Surrogate-model predictions

{"formula": "alpha-beryllia", "case": "interstitial Na atom complexed with an interstitial N atom", "xc": "estimated HSE", "pair binding energy (positive = bound) for (N_i-Na_i)³⁺ from N_i²⁺ + Na_i¹⁺ [eV]": -1.24}
{"formula": "monoclinic hafnia", "sg": "P2_1/c, No. 14", "case": "interstitial Cr atom complexed with Ca substituting for Hf", "xc": "ML-estimated HSE", "remark": "shallow levels aren't counted", "(0/1-) charge transition level above the VBM [eV]": 3.34}
{"formula": "alpha-aluminum oxide", "sg": "R-3c, No. 167", "case": "interstitial Cu atom complexed with Ge substituting for Al", "xc": "surrogate HSE", "remark": "shallow levels aren't counted", "(4+/3+) charge transition level above the VBM [eV]": 0.25}
{"formula": "cubic Sc2O3", "sg": "Ia-3", "case": "As on O's site next to Si on O's site", "xc": "estimated HSE", "remark": "shallow levels aren't counted", "(1-/3-) charge transition level below the CBM [eV]": 1.2}